Calculated results with some random noise added

compound & symmetry & system & method & remark & result \\
\hline
InGaZnO4 & P2/m & first-neighbour pair formed by Li at a site normally held by Zn and Zn on the Ga sublattice, an ordered alloy & approximate HSE06 & - & association energy for Li_Zn(+1) + Zn_Ga(0) → Li_Zn–Zn_Ga(+1) 0.61 eV \\
hafnon, HfSiO4 & - & complex of Al replacing a Si atom and Si at a Hf site & approximate HSE06 & Al_Si–Si_Hf can rearrange into a lower defect & pair binding energy for a Fermi level at the conduction band's bottom 0.38 eV \\
alpha-quartz SiO2 & P3221 & Hf at a site normally held by Si and an interstitial Li atom on neighbouring sites & approximate HSE06 & - & complex binding energy with E_F at the valence band's top -0.33 eV \\
4H-SiC & - & Be substituting for Si as a nearest neighbour of Be occupying one Si site & approximate HSE06 & Be_Si–Be_Si can rearrange into a lower defect & energy gain upon Be_Si(-1) + Be_Si(0) → Be_Si–Be_Si(-1) 0.52 eV \\
HfO2 & Pca21 & nearest-neighbor pair of interstitial O and Ti in place of one Hf atom & approximate HSE06 & Ti_Hf–O_i(-6) may not be converged & binding energy (Fermi level at the conduction band's bottom) 0.11 eV \\
SiGe, ordered as zinc blende (the real alloy is random) & - & B_Si-P_Ge pair & approximate HSE06 & B_Si–P_Ge(0) can rearrange into a lower defect; B_Si(-1) can rearrange into a lower defect & Fermi-level-dependent binding energy at mid-gap 0.2 eV \\
2H-WSe2 & P63/mmc & one Ta atom in place of a host W atom next to O at a site normally held by Se & approximate HSE06 & - & binding energy of the neutral pair -0.16 eV \\
HfZrO4 & Pc & F_O substitutional defect directly beside a single Al atom replacing Hf, an ordered alloy & approximate HSE06 & - & binding energy (positive if they attract) (between neutral defects) 5.11 eV \\
alpha-Al2O3 & R-3c & carbon atom occupying an oxygen site next to a vacant oxygen site & approximate HSE06 & the host may rearrange around C_O–v_O(+8); C_O–v_O(+8) may not be converged; C_O(+6) may not be converged & binding energy evaluated at the valence band's top -3.19 eV \\
β-Ga2O3 & - & Ca_Ga-Ge_Ga pair & approximate HSE06 & - & binding energy of the complex formed via Ca_Ga(-1) + Ge_Ga(+1) → Ca_Ga–Ge_Ga(0) 0.37 eV \\
cubic BN & - & C on B's site next to interstitial H & approximate HSE06 & - & binding energy of the +1 complex 1.46 eV \\
hexagonal GaN & - & first-neighbour pair formed by Sn occupying one Ga site and S on the N sublattice & approximate HSE06 & - & charge-conserving binding energy for S_N(+1) + Sn_Ga(+1) + e⁻ → S_N–Sn_Ga(+1) -0.59 eV \\
zinc-blende InP & - & O at a site normally held by P and a single In vacancy side by side & approximate HSE06 & O_P–v_In can rearrange into a lower defect; v_In can rearrange into a lower defect & fixed-charge binding energy for O_P(+1) + v_In(-2) → O_P–v_In(-1) 1.53 eV \\
tungstenite (WS2) & P63/mmc & W vacancy immediately neighbouring Cl substituting for S & approximate HSE06 & - & binding energy (positive if they attract) (between neutral defects) 3 eV \\
wurtzite ZnO & - & gallium replacing a zinc atom beside aluminum substituting for zinc & approximate HSE06 & - & defect-pair binding energy for Al_Zn(+1) + Ga_Zn(+1) → Al_Zn–Ga_Zn(+2) -0.57 eV \\
anatase (TiO2) & - & N at a site normally held by O and one Al atom in place of a host Ti atom side by side & approximate HSE06 & - & complex binding energy for total charge +1 0.64 eV \\
zinc-blende ZnSe & F-43m & V_Zn-H_i pair & approximate HSE06 & - & binding energy at E_F = the conduction band's bottom 0.8 eV \\
CaF2 & Fm-3m & vacancy left by a missing F atom directly beside O at a site normally held by F & approximate HSE06 & - & defect-pair binding energy for O_F(-1) + v_F(-1) → O_F–v_F(-2) -0.41 eV \\
diamond cubic Si & Fd-3m & interstitial F directly beside substitutional Zn on the Si site & approximate HSE06 & - & binding energy (positive if they attract) (Zn_Si(-2) + F_i(+1) → Zn_Si–F_i(-1)) 1.44 eV \\
diamond-cubic Ge & - & C substituting for Ge paired with substitutional Si on the Ge sublattice & approximate HSE06 & - & E_B (neutral) 0.38 eV \\
cubic GaAs & - & nearest-neighbor pair of a vacancy on the Ga site and substitutional N on the As sublattice & approximate HSE06 & v_Ga can rearrange into a lower defect & binding energy (positive if they attract) (N_As(0) + v_Ga(-1) → N_As–v_Ga(-1)) 0.29 eV \\
zinc-blende AlAs & - & complex of Si replacing an Al atom and the Al vacancy & approximate HSE06 & Si_Al–v_Al can rearrange into a lower defect; v_Al can rearrange into a lower defect & complex binding energy for total charge 0 0.43 eV \\
monoclinic ZrO2 & P21/c & substitutional Si on the Zr site paired with a single Y atom replacing Zr at nearest-neighbour distance & approximate HSE06 & some electrons of Si_Zr–Y_Zr(-3) may be the host's own; some electrons of Si_Zr(-2) may be the host's own & fixed-charge binding energy for Si_Zr(-2) + Y_Zr(-1) → Si_Zr–Y_Zr(-3) -0.18 eV \\
rhombohedral LaAlO3 & - & Mg on Al's site next to a vacancy of O & approximate HSE06 & - & binding energy for Mg_Al(-1) + v_O(0) → Mg_Al–v_O(-1) 0.42 eV \\